Formula & Space group & System & Method & Remark & Transition level ε(1+/0) measured from the VBM [eV] \\
\hline
zinc aluminum oxide (ZnAl2O4) & Fd-3m & native zinc interstitial & ML-hybrid DFT (HSE06) & further charges may be stable & 5.4 \\